Surrogate-model predictions

baddeleyite-type HfO₂, iron-sodium pair (Feᵢ–Naᵢ)
functional: ML-estimated HSE06
pair binding energy (Feᵢ⁺⁴ + Naᵢ⁺¹ → (Feᵢ–Naᵢ)⁺⁵, energy cost of separating the pair): -0.61 eV